Estimated by a model fitted to DFT

Crystal	Functional	Remark	Work of separation W_sep [J/m2]
I4/mcm Cr₅B₃ (112)/I4₁/amd YSi₂ (001)	ML-estimated r²SCAN+rVV10	-	3.61
P63/mmc WB2(0001) on I41/a BaAu2O4(110)	ML-estimated r²SCAN+rVV10	this method failed a lab check: work of separation	3.94